Predictions of a model fitted to DFT for real and hypothetical materials (not simulated directly).

| formula | symmetry | functional | vibrational Helmholtz free energy at 200 K [meV/atom] |
|---|---|---|---|
| BaAgAl9O15 | #161 | ML-r2SCAN meta-GGA | 78 |
| TlGaH4 | #62 | ML-r2SCAN meta-GGA | 112 |
| PbGeO4 | #119 | ML-r2SCAN meta-GGA | 55 |
| BaAg2SiS4 | #10 | ML-r²SCAN+rVV10 | 6 |
| KGa3H8 | Pmn21 | ML-r²SCAN+rVV10 | 124 |
| Mn2H3Cl | #164 | ML-r2SCAN meta-GGA | 104 |
| MnSn(PO4)2 | #11 | ML-r²SCAN+U | 81 |
| Sc6AlS15N | P21/m | ML-r²SCAN+rVV10 | 32 |
| Ba3CdNb2O9 (barium cadmium niobate) | #14 | ML-r2SCAN meta-GGA | 35 |
| BaMnIn3Pt2 | #187 | ML-r2SCAN meta-GGA | -18 |
| Ra2ZnC2O7 | #15 | ML-r2SCAN meta-GGA | 70 |
| RbHg5Cl11 | #5 | ML-r²SCAN+rVV10 | -18 |
| Sr2SnSe3 | #4 | ML-r²SCAN+rVV10 | -14 |
| InYCr2O6 | #146 | ML-r²SCAN+U | 60 |
| Lu2CdSiO6 | #69 | ML-r2SCAN meta-GGA | 56 |
| Ba2La12Ge3Te18 | #25 | ML-r²SCAN+rVV10 | -22 |